Properties predicted by machine learning for known or invented materials (not first-principles results).

## Bi₆CaSe₁₀ [R3̄m, no. 166]
ML-r2SCAN+rVV10 and PBEsol+U results
electronic permittivity: 15.8

## Gd₅Y₃O₁₂ [I2₁2₁2₁, no. 24]
ML-HSE results
electronic permittivity: 3.65

## B₄Si₃N₈ [P3m1, no. 156]
ML-r²SCAN results
electronic permittivity: 4.31

## AgIn2AsN4 [Pmn21]
ML-r²SCAN results
electronic permittivity by r2SCAN: 7.16

## K₂MgS₂ [Immm, no. 71]
ML-r²SCAN results
electronic permittivity by r2SCAN: 3.26

## Mg2SbO2(BiO4) [R-3m]
ML-r²SCAN results
electronic permittivity: 4.15

## Ra₂Sr₇GeP₄O₂₁ [P1̄, no. 2]
ML-HSE results
electronic permittivity: 2.95

## LaGe(PO4)2 [C2]
ML-r2SCAN+U and HSE06 results
electronic permittivity: 3.02

## Ag₂Al₂Se₃Te [C2, no. 5]
ML-r²SCAN results
electronic permittivity by r2SCAN: 6.46

## barium disulfide [Cmce, no. 64]
ML-r²SCAN results
electronic permittivity by r2SCAN: 4.57

## BaLa₂Cr₂O₇ [I4/mmm, no. 139]
ML-HSE results
electronic permittivity: 4.73

## Ca3ZnCoO6 [Fmm2]
ML-PBEsol+U results
electronic permittivity: 6.43

## Cs₁₄VCu₂₁O₁₉ [C2, no. 5]
ML-r2SCAN+U and HSE06 results
electronic permittivity: 3.33

## MgCd₃O₄ [Pmn2₁, no. 31]
ML-r²SCAN results
electronic permittivity: 4.60

## thallium cadmium triiodide [Pnma, no. 62]
ML-HSE results
electronic permittivity: 5.53

## ScAl2N3 [Cmc21]
ML-r2SCANh results
electronic permittivity: 4.87

## C₃₂H₂₆O₈ [P3̄1m, no. 162]
ML-HSE results
electronic permittivity: 2.97

## Ag2BiSbSe4 [Pmn21]
ML-r²SCAN results
electronic permittivity: 12.4

## Dy6TiPRhO15 [P-1]
ML-r²SCAN results
electronic permittivity: 4.67

## Sr₄CuZnMo₂O₁₂ [P4/m, no. 83]
ML-r2SCAN and HSE06 results
electronic permittivity: 4.65

## C₂₃H₃₀O₉ [P1, no. 1]
ML-HSE results
electronic permittivity: 2.48

## Mg3TiMnO6 [P-1]
ML-HSE06, on the structure from r2SCAN+rVV10 results
electronic permittivity in HSE06: 3.94

## Fr2VCl5F [I4mm]
ML-r2SCAN+U and HSE06 results
electronic permittivity: 2.90

## NiMo2O6 [C2/m]
ML-r2SCAN+U and HSE06 results
electronic permittivity: 5.98

## In₂Si₃PdAu₂Se₉ [Pbam, no. 55]
ML-r²SCAN results
electronic permittivity by r2SCAN: 7.57

## Mg₃ZnInGa₇Te₁₆ [P4̄, no. 81]
ML-HSE results
electronic permittivity: 7.70

## Ba₂Fe₂HfSe₅ [C2/m, no. 12]
ML-r²SCAN results
electronic permittivity by r2SCAN: 10.1

## RbHf2(PO4)3 [R-3c]
ML-r²SCAN results
electronic permittivity: 2.79

## La4Co4GaAl7O24 [I41/a]
ML-HSE results
electronic permittivity: 4.05

## K₁₄Sr₂Mg₇Ti₆Mn₇O₄₁ [P2/m, no. 10]
ML-r2SCAN+U and HSE06 results
electronic permittivity: 4.27

## Al₂Zr₅O₁₃ [P2/m, no. 10]
ML-r2SCANh results
electronic permittivity: 3.88

## Ba₃HfSe₅ [P4/mbm, no. 127]
ML-r²SCAN results
electronic permittivity by r2SCAN: 6.18